Output of a DFT surrogate for known or invented materials (not calculations):

Within ML-r2SCAN+rVV10 with HSE06 band edges, P63mc InN(11-20) on Fd-3m ZnGa2O4(100) is found to have a VBO (InN relative to ZnGa2O4) of 1.87 eV. Within ML-r2SCAN+rVV10 with HSE06 band edges, F-43m CuCl(100) on P21/c As2Se3(010) is found to have a VBO (CuCl relative to As2Se3) of 0.57 eV. P2/c InNbO4(010) on I41/amd NbBO4(110) was studied in ML-r2SCAN+rVV10 with HSE06 band edges, where its VBO (InNbO4 relative to NbBO4) equals 0.12 eV. R-3m Ba3As2O8(0001) on F-43m CdSe(110) was studied in ML-r2SCAN+rVV10 with HSE06 band edges, where its VBO (Ba3As2O8 relative to CdSe) equals -1.01 eV. Within ML-r2SCAN+rVV10 with HSE06 band edges, a NaCl(100) (Fm-3m)/CuGaS2(101) (I-42d) heterostructure is found to have a VBO (NaCl relative to CuGaS2) of -2.74 eV. Pn-3m SiC2N4(111) on Fm-3m CeO2(111) was studied in ML-r2SCAN+rVV10 with HSE06 band edges, where its VBO (SiC2N4 relative to CeO2) equals 0.79 eV. Cm ScAl3N4(010) [wurtzite (11-20)] on Fd-3m Ge(111) was studied in ML-r2SCAN+rVV10 with HSE06 band edges, where its VBO (ScAl3N4 relative to Ge) equals -2.82 eV. Within ML-r2SCAN+rVV10 with HSE06 band edges, a LiF(100) (Fm-3m)/Cu2CdSiS4(010) (Pmn21) heterostructure is found to have a VBO (LiF relative to Cu2CdSiS4) of -3.74 eV.